Estimates for ideal, clean interfaces

{"formula": "YF3 (010)–Ce (001) interface", "xc": "ML-predicted r²SCAN+rVV10", "remark": "this method failed a lab check: a work of adhesion's change between two substrates", "ideal work of separation (W_sep) [J/m^2]": 0.76}
{"formula": "tetragonal HfH2 (112) deposited on β-PbF2 (111)", "xc": "ML-predicted r²SCAN+rVV10", "remark": "this method failed a lab check: work of separation", "separation work [J/m^2]": 1.22}